These notes report only estimates from a machine-learned model of what the named methods would give, not calculations or measurements. Some random noise has been added.

Estimated HSE06 | the Co_i defect held at the dopant-decorated vacancy Bi2V in Si (Fd-3m) (remark: all defects neutral) | interstitial-to-cluster binding energy | 2.09 eV
We report the estimated r2SCAN relaxed interfacial work of separation for Nb(110)/polar orthorhombic hafnia-type HfO2(210) with 0.60 ML of F between film and substrate (remark: not checked against measurements) as 1.0 J/m².
For Nb on a host lattice site with C substituting for Ge as its nearest neighbour in germanium (remark: all defects neutral), the defect-pair binding energy expected from estimated HSE06 is about 1.6 eV.
Note that the estimated HSE06 pair stabilization energy (energy saved by combining two neutral defects into a neutral complex) for the 1NN complex of substitutional Cu on the Ga site with Bi occupying one Sb site in GaSb (F-43m) is 0.28 eV.
Checked the estimated HSE06 binding energy (neutral pair relative to its separate neutral parts, positive if bound) for SiGe, ordered as zinc blende (the real alloy is random) with a single Se atom replacing Ge sitting right next to one O atom in an interstitial position and got about 1.6 eV.
For a pair of adjacent defects in bulk 2H-WSe2 comprising the V_Se defect and Au on the W sublattice, we find the estimated HSE06 binding energy (neutral pair relative to its separate neutral parts, positive if bound) to be about 1.5 eV.
The estimated HSE06 value of the pair binding energy for cubic BN containing the Mn_B substitutional defect and Nb at a site normally held by B as nearest neighbours (remark: all defects neutral) is 0.50 eV.
The estimated HSE06 prediction for the association energy (energy released on pairing, with all species neutral) of the 1NN complex of the Cl-on-O substitution with an interstitial Ta atom in β-Ga2O3 is about -1.6 eV.
What does estimated HSE06 give for the neutral-pair binding energy (positive when the pair is more stable than its separate neutral parts) of Nb substituting for Si in the first coordination shell of substitutional Zr on the Ge site in SiGe (F-43m)? about 2.6 eV.
The short answer is that the estimated HSE06 attachment energy (one extra neutral interstitial joining a neutral cluster, positive if bound) for an interstitial N atom held at the Te3V complex in Ge is about 1.18 eV.
Using estimated HSE06, we find that the binding energy (energy released when two neutral defects form a neutral pair) for a vacancy on the Ga sublattice in Ga2O3 after capturing the Pd_i defect is 9.2 eV.
In the estimated r2SCAN description of V3Ge on SiGe(110) with one Sb atom in place of a host Si atom at the interface (remark: an idealized interface), the interfacial dopant segregation energy is -1.01 eV.
The estimated r2SCAN prediction for the dopant segregation energy (positive if the dopant prefers the semiconductor interior to every interface site) of an interface between PtSn (relaxed from COD 1539840) and Si(110) containing substitutional Ge on the Si site (remark: an idealized interface) is -0.2 eV.
